Estimated by a model fitted to DFT

| formula | space group | system | functional | remark | result |
|---|---|---|---|---|---|
| m-ZrO2 | - | complex of substitutional Ag on the Zr site and In substituting for Zr at nearest-neighbour separation | estimated HSE06 | shallow levels aren't counted | distance of the 0/-1 level below the conduction band 4.31 eV |
| polar orthorhombic HfO2 | - | nearest-neighbour pair of Nb occupying one Hf site and Zr at a site normally held by Hf | estimated HSE06 | shallow levels aren't counted | -2/-3 transition level relative to the CBM (downward) 0.42 eV |
| beta-Ga2O3 | C2/m | Ge-on-Ga substitution immediately neighbouring a single C atom replacing Ga | surrogate HSE06 | shallow levels aren't counted | transition level below conduction band (+2/0) 0.25 eV |